Estimates, from a fitted model

ML-estimated fundamental gap [eV]:
H16PdCl6C6N12 = 2.8
FeCo2SbH7O9 (P2_1/c, no. 14) = 2.5
RbTe2Pt = 0.8
BaTe2As0.4P3.6 = 1.2
NaAuS2 = 1.6
RbFeSeO = 1.3
KCe2Ag3Te5 = 1.1
YbV2Bi0.94B0.06O8 = 2.8
Na2Cu0.95Ag0.05SbS3 = 1.8
Pr3Ge2S8Cl = 2.6
DyGdO8V2 = 3.6
BeCdH2O3 = 4.3
Nd2Na2Pb3Br3F11 = 4.6
RbCdCO3Cl0.9I0.1 (P-6m2, no. 187) = 4.7
Ho0.97Tm0.03N = 1.8
AlTe4MgGa = 2.0